Rough figures, taken from calculations and perturbed at random

When the C-on-O substitution paired with Zr on the Hf sublattice at nearest-neighbour distance in monoclinic HfO2 (space group P21/c) is calculated with approximate HSE06, the transition level above valence band (+1/-2) is 2.91 eV.